According to ML-r²SCAN+rVV10, Fm3̄m La(111) grown on P6₃/mmc Al₅C₃N(0001) has a shortest distance across of 2.80 Å. At the ML-r²SCAN+U level, LiGe₂VO₆ (#15) shows a highest phonon frequency of 928 cm-1. At the ML-r2SCAN level, Ni₂Pd₃ZnGe₄ (#115) shows a Young's modulus of 104 GPa. At the ML-r²SCAN+rVV10 level, SbOBr (antimony oxybromide) (#156) shows a hole mass (along c) of 1.04 m_e. According to ML-r²SCAN+rVV10, Rb₂RuBr₆ (#225) has a hydrostatic bulk modulus of 17 GPa. According to ML-r²SCAN+rVV10, Pm3̄m YAg(100) grown on Pm3̄m ZrRh₃(100), coincidence cell 2 has a shortest distance across of 2.62 Å. According to ML-r2SCAN, Ba₃Fe₄As₄ (#71) has a permittivity at 633 nm (ε2) of 12.5. According to ML-r2SCAN, ZnAlPSe (#160) has an elastic constant (C11) of 140 GPa.